* Sr3Rh2Sb4 in C2/m: ML-r2SCAN+rVV10 formation energy -0.87 eV per atom
* Zr-B-O-N glass (cation ratio Zr:B = 84:16, N/(N+O) = 0.5): ML-r2SCAN with HSE06's shift (remark: a learned potential made the glass; this method failed a lab check) predicted Tauc gap 3.09 eV
* Sn<sub>0.125</sub>Ge<sub>0.875</sub>–Ge<sub>0.0625</sub>Si<sub>0.9375</sub> heterointerface, (001) orientation, at the in-plane lattice constant of GaAs: ML-HSE06 + spin-orbit coupling (remark: this method failed a lab check) electron barrier from the first layer into the second -0.57 eV
* amorphous In88Fe12 oxide: ML-r2SCAN+rVV10 (remark: a learned potential made the glass) density 6.73 g/cm³
* Cs4Rb2O in P21/m: ML-r²SCAN (remark: without LO-TO splitting) highest zone-center phonon frequency 261 cm⁻¹
* Pmc21 AlInN2(110) [wurtzite (10-10)] on P-31m InSiTe3(0001): ML-r2SCAN+rVV10 (remark: this method failed a lab check) work of separation 0.47 J/m²
* NbAl<sub>3</sub>Cu in P2<sub>1</sub>/m, no. 11: ML-HSE06 predicted band gap 0.00 eV
* Si<sub>0.56</sub>Sr<sub>0.3</sub>Y<sub>0.14</sub>O<sub>x</sub> glass: ML-HSE06 (remark: a learned potential made the glass) predicted gap with tail states 5.51 eV
* BaLa2PdO5 in P4/mbm: ML-r²SCAN shear modulus 54 GPa
* KPdPt6Au2B2 in P6/mmm, (10-10) surface: ML-r²SCAN work function 4.14 eV
* TbNiGe2 in Immm: ML-r²SCAN mean linear thermal expansion at 300 K 11.8 ppm/K
* FeIr<sub>2</sub>Zn<sub>2</sub> in I4/mmm, no. 139, (001)-oriented surface: ML-r²SCAN work function 3.56 eV
* Mn<sub>3</sub>PtS<sub>8</sub> in P-1, no. 2: ML-HSE06 predicted band gap 0.85 eV
* rock-salt NbN(100)/orthorhombic InBr(010): ML-r2SCAN+rVV10 (remark: this method failed a lab check) work of separation 0.64 J/m²
* oxovanadium(V) phosphate (VPO<sub>5</sub>) in C2/c, no. 15, neutral missing O atom (Va<sub>O</sub>), O-rich: ML-r²SCAN formation energy 1.90 eV
* La<sub>4</sub>Zr<sub>2</sub>TiO<sub>12</sub> in I-4m2, no. 119, Ti-site Nb (Nb<sub>Ti</sub>): ML-DD-RSH-CAM (remark: further charges may be stable) transition level above valence band (+1/0) 4.89 eV
* Pd(110)/monolayer WSi<sub>2</sub>N<sub>4</sub> junction: ML-r2SCAN+rVV10 unrelaxed work of separation 0.77 J/m²
* Ba<sub>10</sub>Ge<sub>7</sub> in P-31m, no. 162: ML-r²SCAN resistivity at 300 K 298 μΩ cm
* Ba<sub>4</sub>La<sub>4</sub>AgTe<sub>8</sub>Au<sub>3</sub>O<sub>4</sub> in R-3, no. 148: ML-HSE06 predicted band gap 1.77 eV
* PbBeMn(AsO4)2 in P-1: ML-r2SCAN+U and HSE06 static dielectric constant 13.8
* trigonal SrMg<sub>2</sub>As<sub>2</sub>(0001)/hexagonal Zr<sub>5</sub>Al<sub>3</sub>C(10-10): ML-r2SCAN+rVV10 (remark: this method failed a lab check) work of separation 1.55 J/m²
* YTaO4 in Cmm2: ML-r2SCAN+U predicted band gap 3.95 eV
* TaNbMo2C2Mg2 in Pmm2: ML-r²SCAN predicted band gap 0.00 eV
* ReO3-type ScF<sub>3</sub>(100)/cubic RuTe<sub>2</sub>(100): ML-r2SCAN+rVV10 (remark: this method failed a lab check) work of separation 0.50 J/m²
* K<sub>7</sub>GaAs<sub>8</sub>O<sub>24</sub> in P1, no. 1: ML-r2SCAN+rVV10 bulk modulus 31.4 GPa
* UNi<sub>2</sub>Te<sub>3</sub> in P-3m1, no. 164: ML-r2SCAN+rVV10 formation energy -0.48 eV per atom
* Cu2GaBS4 in I-4, P on S's site, in the growth that favours it most: ML-r2SCAN with HSE06 band edges (remark: further charges may be stable) formation energy with Fermi level in mid gap 0.66 eV
* Al-Zn-O-N glass (cation ratio Al:Zn = 88:12, N/(N+O) = 0.5): ML-r²SCAN (remark: a learned potential made the glass) static dielectric constant 9.8
* AlP<sub>0.375</sub>As<sub>0.625</sub>–In<sub>0.5625</sub>Al<sub>0.4375</sub>As<sub>0.375</sub>P<sub>0.625</sub> heterointerface, (001) orientation, at the in-plane lattice constant of AlAs<sub>0.3125</sub>P<sub>0.6875</sub>: ML-HSE06 + spin-orbit coupling (remark: this method failed a lab check) electron barrier from the first layer into the second 0.15 eV
* InP<sub>0.5625</sub>As<sub>0.4375</sub>–In<sub>0.5</sub>Al<sub>0.5</sub>As<sub>0.6875</sub>Sb<sub>0.3125</sub> heterointerface, (001) orientation, at the in-plane lattice constant of GaSb: ML-HSE06 + spin-orbit coupling (remark: this method failed a lab check) hole barrier from the first layer into the second -0.20 eV
* ZrIrSi in Pnma, no. 62, (101)-oriented surface: ML-r²SCAN adsorption energy of NH3 by r2SCAN -1.33 eV
* Ru<sub>3</sub>Mo on an a-ZrO<sub>2</sub> substrate: ML-r²SCAN (remark: a learned potential made the glass; this method failed a lab check) effective work function 4.36 eV